Estimates, from a fitted model

ML-estimated energy gap [electron-volts]:
Cu0.42Bi1.4Sb0.6Se3: 0.66
Ba1.6Sr0.4NdNbO6: 3.89
NaTeSbO6: 3.39
F3MnSm: 3.98
strontium barium zinc oxide Sr0.96Ba0.04ZnO2 (Pnma): 3.90
Zn0.6Cd0.4Se: 2.18
Ca2MnGe2S6O: 3.10
strontium samarium tantalum oxide Sr2SmTaO6: 4.44
H8PdN2F4: 3.26
TiBa9As6O26: 4.05
Fm-3m Cs2AgSmBr6: 3.82
YCuOSi0.1Se0.9: 2.61
Cs0.5K1.5Cd3Sn2S8: 2.52
Ni0.25Cd3.75P2I3: 1.92
Li2.85Mg0.15Bi intermetallic: 0.60
potassium rubidium hafnium selenide K3.6Rb0.4Hf3Se14: 1.95